Read every value below as a machine-learned estimate of what the stated method would give, not as a calculation or measurement. Some random noise has been added.

As for a single Ni interstitial paired with the Cu_i defect at nearest-neighbour distance in SiGe, ordered as zinc blende (the real alloy is random), the neutral complex binding energy with ML-estimated HSE06 comes out at 0.8 eV.
The ML-estimated HSE06 result for the binding energy (cost of moving the two defects far apart, all species neutral) of substitutional Pt on the Ge site as a nearest neighbour of W on the Ge sublattice in SiGe, ordered as zinc blende (the real alloy is random) is about 0.49 eV.
We consider a vacancy decorated with one P and three Be on adjacent substitutional sites in Ge, for which the ML-estimated HSE06 total binding energy (neutral cluster relative to all its separate neutral parts, positive if bound) is about 3.67 eV.
We consider Re(0001) on wurtzite-type AlN(11-20) with Cl impurities at 6.2e14 cm⁻² between them (remark: this method failed its lab check), for which the ML-estimated r2SCAN+rVV10 impurity-modified work of separation is 0.58 J/m2.
Q: What is the ML-estimated r2SCAN segregation energy per atom (most stable interface position minus a position inside the semiconductor) for the S-on-Ge substitution at the Nb (bcc)/Ge(111) interface (remark: an idealized interface)? A: -3.6 eV.
Using ML-estimated HSE06, we find that the binding energy (drop in energy from two distant neutral defects to one neutral pair) for a single Li interstitial in the first coordination shell of Bi at a site normally held by As in zinc-blende GaAs is 0.1 eV.
Within ML-estimated r2SCAN, the dopant segregation energy for the amorphous Ta0.9Nb0.1O2.5/Si(001) heterointerface hosting C at a site normally held by Si (remark: an idealized interface; a learned potential made the glass) comes to -1.6 eV.
The binding energy (neutral pair relative to its separate neutral parts, positive if bound) for the 1NN complex of an extra Sc atom between lattice sites with one Cu atom in place of a host W atom in bulk 2H-WS2, according to ML-estimated HSE06, is 4.0 eV.
The neutral-interstitial binding energy that ML-estimated HSE06 assigns to the Al_i defect attached to the vacancy-dopant cluster Sb4V in silicon is 2.56 eV.
According to ML-estimated r2SCAN, the relaxed separation energy per unit area for Au(111) on RuO2(110) (rutile structure) with 5.1 atoms of H per square nanometre between them (remark: not checked against measurements) equals 0.5 J/m².
Turning to MgF2(110) (rutile structure) coated with Al3Sc(111), with Mg impurities at 5.9e14 cm⁻² at the boundary (remark: this method failed a lab check: a work of adhesion's change between two substrates), the ML-estimated r2SCAN+rVV10 work of separation (relaxed, with the impurity staying on whichever surface gives the lower energy) amounts to about 0.8 J/m².
For the neutral-pair binding energy (positive when the pair is more stable than its separate neutral parts) of the Ta interstitial as a nearest neighbour of one Cd atom in place of a host B atom in cubic BN, ML-estimated HSE06 yields 4.16 eV.
Property: binding energy (separated minus paired, all defects neutral); system: a complex of O on the Se sublattice and the Nb interstitial at nearest-neighbour separation in ZnSe (F-43m); ML-estimated HSE06 value: 1.5 eV.
For reference, the ML-estimated r2SCAN energy of segregation (dopant at the optimal interface site minus dopant in the semiconductor) for a single Be atom replacing Si at the WC/Si(001) interface (remark: an idealized interface) is -3.0 eV.
The ML-estimated r2SCAN prediction for the relaxed interfacial work of separation of the Pt(111)/AlF3(01-12) (rhombohedral trifluoride structure) boundary decorated with 2.8 Cr atoms per square nanometre (remark: not checked against measurements) is 0.3 J/m².
